| Formula | Space group | System | Functional | Result |
|---|---|---|---|---|
| Sc2WO6 | Pbcn | interstitial H | ML-r²SCAN, against HSE06's band edges | deepest defect level measured from the nearest band edge 0.77 eV |
| Fe1 Hf1 O11 Sb1 V4 | Cmc21, no. 36 | - | ML-r²SCAN+U and HSE06 | elastic constant C33 251 GPa |